Estimates from a network trained on simulations (not calculations).

We ran ML-RPBE on the (001) surface of MgSc2Te4 [C2/m] and found that its S adsorption energy (RPBE) is 0.1 eV. When the (001) facet of UPd₅Mg₂ [I4/mmm, #139] is calculated with ML-RPBE, the S adsorption energy (RPBE) is -1.6 eV. When the (100) facet of CaScZn₃ [P4/nmm, #129] is calculated with ML-RPBE, the Cl adsorption energy (RPBE) is -2.5 eV. We ran an ML model of the study of adsorption in HSE06+D4 (starting from r2SCAN+rVV10's structures) on the (100) surface of LaTa4O12 [Im-3m] and found that its adsorption energy of sulfur from HSE06 with the D4 dispersion correction is 0.1 eV. We ran an ML model of the study of adsorption in HSE06 (starting from r2SCAN's structures) on the (311) surface of ZrCoRhAl [F-43m] and found that its HSE06 adsorption energy of S is -3.0 eV. We ran an ML model of the study of adsorption in HSE06 (starting from r2SCAN's structures) on the (120) facet of La₂WO₆ [P2₁2₁2₁, #19] and found that its E_ads of H₂O (HSE06) is -0.9 eV. When the (107) surface of As3Te2 [I4/mmm] is calculated with an ML model of the study of adsorption in HSE06+D4 (starting from r2SCAN's structures), the adsorption energy of hydrogen from HSE06 with the D4 dispersion correction is -0.1 eV. We ran ML-DFT (r2SCAN) on the (301) surface of Mg2AgGe2 [P4/mbm] and found that its E_ads(H) from r2SCAN is -0.1 eV. We ran ML-RPBE on the (0001) facet of Ni₂GeC [P6₃/mmc, #194] and found that its H adsorption energy (RPBE) is -0.4 eV. When the (101) facet of ScHfIn₆ [P4/mmm, #123] is calculated with ML-DFT (r2SCAN), the E_ads of CH₃ (r2SCAN) is 0.4 eV. When the (10-10) facet of nickel(II) telluride (NiTe) [P-6m2, #187] is calculated with ML-DFT (r2SCAN), the E_ads of OOH (r2SCAN) is 4.2 eV. We ran an ML model of the study of adsorption in HSE06 (starting from r2SCAN+rVV10's structures) on the (001) facet of Mg₂Ga₂S₅ [C2, #5] and found that its HSE06 adsorption energy of O is 2.1 eV. When the (110) facet of Mg₂NiCu [Fm-3m, #225] is calculated with an ML model of the study of adsorption in HSE06+D4 (starting from r2SCAN's structures), the CO adsorption energy (HSE06+D4) is -1.9 eV. When the (001) facet of Nb₅SnB₂ [I4/mcm, #140] is calculated with ML-RPBE, the Cl adsorption energy (RPBE) is -2.5 eV. When the (20-1) surface of Ag3ZrF7 [Cm] is calculated with an ML model of the study of adsorption in HSE06+D4 (starting from r2SCAN+rVV10's structures), the CO adsorption energy (HSE06+D4) is -0.8 eV. When the (201) facet of Au₄Cr₅In [P4/mmm, #123] is calculated with ML-RPBE, the N adsorption energy (RPBE) is -0.4 eV. We ran ML-RPBE on the (001) facet of Hf₂IrGe₂ [C2/m, #12] and found that its N adsorption energy (RPBE) is -0.8 eV. When the (11-20) facet of CaMn₂Au₃ [P6/mmm, #191] is calculated with ML-RPBE, the E_ads of CO (RPBE) is -0.6 eV. We ran ML-RPBE on the (301) facet of Cr₁₃In₃ [I4/mmm, #139] and found that its H adsorption energy (RPBE) is -0.7 eV. When the (110) facet of Ti₈Bi₂WC₇ [Pmm2, #25] is calculated with an ML model of the study of adsorption in HSE06 (starting from r2SCAN's structures), the HSE06 adsorption energy of S is -2.6 eV. When the (112) facet of TiAgAu₂ [P4/mmm, #123] is calculated with ML-RPBE, the E_ads of COOH (RPBE) is -1.1 eV. When the (201) facet of BaZn₂As₂ [Pnma, #62] is calculated with an ML model of the study of adsorption in HSE06+D4 (starting from r2SCAN's structures), the CO adsorption energy (HSE06+D4) is -0.4 eV. We ran ML-RPBE on the (001) facet of LaFe₂Ga₂B [P4/mmm, #123] and found that its H adsorption energy (RPBE) is -0.4 eV. When the (001) facet of Sr₄Be [P4/mmm, #123] is calculated with ML-BEEF-vdW, on RPBE's structures, the energy of adsorption Ead of chlorine at the BEEF-vdW level is -3.0 eV. When the (010) facet of Hf₄ZrC₄N [C2/m, #12] is calculated with ML-DFT (r2SCAN), the E_ads(H) from r2SCAN is -0.5 eV. When the (201) facet of Ta₈C₂N₃ [C2/m, #12] is calculated with ML-RPBE, the H adsorption energy (RPBE) is -0.9 eV. When the (211) facet of Ta₄NiGa [P4/mcc, #124] is calculated with ML-DFT (r2SCAN), the E_ads of NH₂ (r2SCAN) is -1.7 eV. When the (110) facet of Zr₅Sb₆ [Cmmm, #65] is calculated with ML-RPBE, the O adsorption energy (RPBE) is -1.4 eV. We ran ML-DFT (r2SCAN) on the (110) facet of Y₃Ti₂N₄ [C2/m, #12] and found that its E_ads of OH (r2SCAN) is -2.8 eV. When the (0001) facet of Ni₅Cu₃ [P6₃/mcm, #193] is calculated with ML-RPBE, the O adsorption energy (RPBE) is 0.3 eV. We ran ML-RPBE on the (10-10) surface of AcRh2H6 [P6/mmm] and found that its H adsorption energy (RPBE) is 0.0 eV. We ran ML-DFT (r2SCAN) on the (112) facet of SbMg₃Ir₄ [P4/mmm, #123] and found that its E_ads(O) from r2SCAN is -0.4 eV.